Estimated by a model fitted to DFT

[ML-predicted HSE06] alpha-gallium mononitride, C-F pair (C_i–F_N): binding energy (isolated defects minus complex) for E_F at the CBM = 2.23 eV
[estimated HSE06] monoclinic zirconium(IV) oxide, oxygen divacancy (VO–VO) (remark: shallow levels aren't counted): (+2/+1) defect level above the top of the valence band = 3.76 eV